Estimates, from a fitted model

compound | ML-estimated incompressibility [GPa]
SrGd2NiO5 | 135
Co2TiSe4 | 68
Cu<sub>2</sub>PtS<sub>4</sub> | 78
Li<sub>3</sub>BAs<sub>2</sub> | 27.3
Ca<sub>3</sub>Al<sub>5</sub>P<sub>3</sub>O<sub>18</sub> | 113
TiMnGeO₅ | 144
Ni<sub>3</sub>W | 245
Pt4.9Zn0.1Bi6 | 101
CaBi | 36.2
Co<sub>1.96</sub>Mn<sub>0.04</sub>B | 243
Ca<sub>0.42</sub>Ag<sub>4</sub>Sb<sub>9.2</sub>Sn<sub>2.8</sub> | 54
monoclinic NaCr<sub>6</sub>O<sub>15</sub> (C2/m) | 43.8
La<sub>4</sub>Sm<sub>3</sub>Te<sub>8</sub>BrO<sub>26</sub> | 67
Li3La3K9B7O21 | 56
orthorhombic ZnCrO<sub>4</sub> (Cmcm) | 75
SbCo<sub>2</sub>O<sub>5</sub> | 169
RhS<sub>4</sub> | 60
CdHO2 | 58
LaH | 51
Na<sub>1.002</sub>Si<sub>1.829</sub>Ge<sub>0.15</sub>Al<sub>1.024</sub>O<sub>6</sub> | 136
GdHf3B | 101
GeO | 39.6
SiMo2 | 245
Mg<sub>0.22</sub>Mn<sub>0.78</sub>Cr<sub>2</sub>O<sub>4</sub> | 198